Estimates from a network trained on simulations for known or invented materials:

Formula & Symmetry & Method & Young's modulus [GPa] \\
\hline
HgCd₄ZnTe₂S₄ & C2 & ML-r2SCAN+rVV10 & 45.2 \\
DyHf5Hg2Pt5Rh & C2/m & ML-r²SCAN & 135 \\